Machine-learning estimates, not calculations

Task: estimate the ML-predicted HSE06 result for substitutional Ni on the Ca sublattice beside a Na atom occupying a Ca site in CaF2 (Fm-3m).
Answer: neutral-state association energy 0.91 eV

Q: What does ML-r2SCAN give for S on O moving with a neighbouring V_O, q = -2 in HfO2 (Pca21) (polar orthorhombic)?
A: The migration barrier is 3.17 eV.